A fitted model's guesses for materials that may not exist (not calculations):

compound & method & remark & result \\
\hline
KNbO3/BiScO3 on AgNbO3(001) & an ML model of a dielectric-dependent hybrid with spin–orbit coupling & this method failed a lab check & hole barrier from the first layer into the second -0.9 eV \\
1L SnSe$_{2}$ on a ZrSiSe electrode & ML-r2SCAN+rVV10 & - & unrelaxed work of separation 0.2 J/m² \\